# Surrogate-model predictions for real and hypothetical materials (not first-principles results)

Task: estimate the ML-DFT-r2SCAN result for Ca2Rh4AgP3 (P-4m2).
Answer: estimated band gap 0.00 eV

Task: estimate the ML-DFT-r2SCAN result for Ti₂CoPt (No. 123).
Answer: formation energy from the elements -0.65 eV per atom

Q: What does ML-r²SCAN+D3 give for Se-Si-As-Ge glass (32 at.% Si, 10 at.% As and 9 at.% Ge, balance Se) (remark: a learned potential made the glass)?
A: The formation energy is -0.22 eV per atom.

Task: estimate the ML model of a dielectric-dependent hybrid+SOC result for the interface of KNbO₃ with KTaₓNb₁₋ₓO₃ (x = 0.25) on Ba₀.₅Ca₀.₅TiO₃(001) (remark: this method failed a lab check).
Answer: conduction-band edge of the second layer above that of the first layer 0.09 eV

Q: What does ML-r²SCAN+rVV10 give for the Ge_In + In_Ge antisite pair in In₂GeSe (No. 122) (charge: 0)?
A: The formation energy of a close antisite pair is 1.60 eV.

Q: What does ML-r²SCAN+rVV10 with HSE06 band edges give for the bct In(101)/cubic BeSe(110) contact (remark: this method failed a lab check)?
A: The n-type Schottky barrier is 1.46 eV.

Task: estimate the ML-DFT-r2SCAN result for Li₂La₂Ge₃ (No. 63).
Answer: intrinsic resistivity at 300 K 86 μΩ·cm

Task: estimate the ML-r²SCAN with HSE06 band edges result for the point defect Vac_Ag in silver tetrathioarsenate (Ag₃AsS₄) (No. 121) (remark: further charges may be stable).
Answer: charge-state transition level (0/-) referenced to the VBM 0.07 eV

Task: estimate the ML-r²SCAN+rVV10 result for an Ag(111) coating on C49-type HfSi₂(101) (remark: this method failed a lab check).
Answer: work of separation (WoS) 2.11 J/m2

Q: What does ML-DFT-r2SCAN give for AgSmF₄ (No. 14) (remark: without LO-TO splitting)?
A: The highest optical phonon frequency at Γ is 455 cm⁻¹.

Q: What does ML-r²SCAN+rVV10, without spin-orbit coupling, averaged at 300 K, over all directions give for GdSc₃O₆ (No. 61)?
A: The direction-averaged hole mass is 4.5 m_e.

Task: estimate the ML-r²SCAN+rVV10 result for a MgHg₂Se₃(1 1 0) slab (No. 36) (from the bulk band edges).
Answer: E_vac − E_VBM 5.86 eV

Q: What does ML-r²SCAN+rVV10 give for amorphous Ta53Ti39Sc8 oxide (remark: a learned potential made the glass)?
A: The formation energy is -3.18 eV per atom.

Task: estimate the ML-DFT-r2SCAN result for a Na₂SrSn(0 0 1) slab (No. 59).
Answer: E_vac − E_VBM 2.38 eV

Q: What does ML-DFT-r2SCAN give for the HfO₂/crystalline MoTiN₂ interface (remark: a learned potential made the glass; this method failed a lab check)?
A: The Φm,eff is 3.83 eV.

Q: What does ML-r²SCAN+D3 give for Se-Sb-S glass (13 at.% Sb and 5 at.% S, balance Se) (remark: a learned potential made the glass)?
A: The estimated bandgap without tail states is 1.29 eV.